Surrogate-model predictions

## hexagonal GaN, nearest-neighbour configuration of the Be interstitial and Cu at an interstitial site
surrogate HSE06 results
binding energy for all-neutral constituents: 2.02 eV

## β-Ga2O3, interstitial Be next to interstitial Mn
surrogate HSE06 results
energy gain upon Be_i(+2) + Mn_i(+3) → Be_i–Mn_i(+5): -1.43 eV

## zinc-blende GaP (F-43m), In replacing a Ga atom paired with a vacancy on the Ga site
ML-HSE06 results
binding energy (positive if they attract) (In_Ga(0) + v_Ga(-1) → In_Ga–v_Ga(-1)): 0.22 eV

## zinc-blende ZnSe, one As atom in place of a host Zn atom in the first coordination shell of the As-on-Se substitution
estimated HSE06 results
binding energy of the 0 complex: 1.07 eV

## MgO (Fm-3m), first-neighbour pair formed by one C atom in place of a host O atom and the V_O defect
ML-estimated HSE06 results
reaction energy gain for C_O(+6) + v_O(+2) → C_O–v_O(+8): -3.61 eV

## sphalerite (ZnS), Ba_Zn-Mn_i pair
ML-estimated HSE06 results
binding energy (positive if they attract) (Ba_Zn(0) + Mn_i(+3) → Ba_Zn–Mn_i(+3)): 0.16 eV

## sapphire (Al2O3), complex of substitutional Ga on the O sublattice and I substituting for O
ML-predicted HSE06 results
reaction energy gain for Ga_O(+1) + I_O(+1) → Ga_O–I_O(+2): 0.96 eV

## wurtzite ZnO, O in place of one Zn atom next to Te replacing an O atom
ML-estimated HSE06 results
binding energy (positive if they attract) (Fermi level at mid-gap): 2.18 eV

## monoclinic ZrO2, Sr on Zr's site next to W on Zr's site
surrogate HSE06 results
equilibrium binding energy at the host's own trapped hole's level: 0.07 eV

## beta-Si3N4, C on Si's site next to interstitial C
ML-estimated HSE06 results
complex binding energy for total charge -4: 1.29 eV

## 2H-AlN, complex of an In_Al substitution and scandium replacing an aluminum atom
ML-predicted HSE06 results
complex binding energy with E_F at the conduction band's bottom: -0.04 eV

## cubic GaAs, substitutional F on the As site adjacent to substitutional Cu on the Ga site
ML-predicted HSE06 results
energy gain upon Cu_Ga(-2) + F_As(+2) → Cu_Ga–F_As(0): 1.94 eV

## quartz (SiO2) (P3221), nearest-neighbor pair of sulfur at an oxygen site and potassium substituting for silicon
ML-estimated HSE06 results
energy lowering upon pairing, K_Si(-3) + S_O(0) → K_Si–S_O(-3): 1.05 eV

## quartz-type GeO2, C_O-Mg_Ge complex
estimated HSE06 results
pair binding energy (C_O(+2) + Mg_Ge(0) → C_O–Mg_Ge(+2)): 5.35 eV

## 3C-SiC (F-43m), nearest-neighbor pair of substitutional W on the Si sublattice and Al substituting for Si
ML-HSE06 results
charge-neutral pair binding energy: 2.19 eV

## zinc-blende ZnTe, nearest-neighbour pair of substitutional Cl on the Te site and an extra F atom between lattice sites
ML-estimated HSE06 results
binding energy for all-neutral constituents: 2.86 eV

## rhombohedral LaAlO3, single Si atom replacing Al and one C atom in place of a host O atom on neighbouring sites
ML-predicted HSE06 results
complex binding energy for total charge +7: -0.83 eV

## BN (F-43m), Ca at a B site next to Mo in place of one B atom
surrogate HSE06 results
binding energy (positive if they attract) (Ca_B(-1) + Mo_B(+2) → Ca_B–Mo_B(+1)): 1.78 eV

## fluorite CeO2, nearest-neighbour configuration of the Ge_Ce substitutional defect and substitutional Ge on the Ce site
estimated HSE06 results
binding energy of the pair in charge state -2: 0.34 eV

## baddeleyite-type HfO2, Mn_Hf substitution beside a Ca atom occupying a Hf site
estimated HSE06 results
association energy for Ca_Hf(0) + Mn_Hf(+1) → Ca_Hf–Mn_Hf(+1): 0.6 eV

## silicon, Na_i defect as a nearest neighbour of the Pd-on-Si substitution
ML-predicted HSE06 results
fixed-charge binding energy (q = -1): 0.78 eV

## InGaZnO4 (P2/m), Al on Ga's site next to Sn on Zn's site, an ordered alloy
ML-estimated HSE06 results
charge-conserving binding energy for Al_Ga(0) + Sn_Zn(+2) → Al_Ga–Sn_Zn(+2): 0.03 eV

## HfZrO4 (Pc), nearest-neighbor pair of a missing O atom and substitutional Ba on the Zr sublattice, an ordered alloy
ML-estimated HSE06 results
binding energy (positive if they attract) (between neutral defects): 6.84 eV

## tetragonal SrTiO3 (I4/mcm), As occupying one O site in the first coordination shell of a single N interstitial
ML-estimated HSE06 results
pair binding energy at total charge +7: -0.14 eV

## zinc-blende GaSb, complex of Ni at an interstitial site and Ti substituting for Ga at nearest-neighbour separation
ML-HSE06 results
energy lowering upon pairing, Ti_Ga(+1) + Ni_i(0) → Ti_Ga–Ni_i(+1): 0.06 eV

## germanium, nearest-neighbor pair of a Li_i interstitial and silver substituting for germanium
surrogate HSE06 results
fixed-charge binding energy for Ag_Ge(-2) + Li_i(+1) → Ag_Ge–Li_i(-1): 0.81 eV

## 2H-MoS2 (P63/mmc), O substituting for S next to Si substituting for Mo
surrogate HSE06 results
E_B (neutral): 0.23 eV

## 2H-WS2, Hf at a site normally held by W paired with substitutional W on the S site at nearest-neighbour distance
ML-predicted HSE06 results
reaction energy gain for Hf_W(0) + W_S(0) → Hf_W–W_S(0): 0.3 eV

## zinc-blende BAs, P on the As sublattice with an extra C atom between lattice sites as its nearest neighbour
surrogate HSE06 results
binding energy associated with P_As(0) + C_i(+2) → P_As–C_i(+2): 0.53 eV

## fluorite CaF2, extra, interstitial Be atom beside substitutional Cd on the Ca sublattice
surrogate HSE06 results
Fermi-level-dependent binding energy at mid-gap: 0.47 eV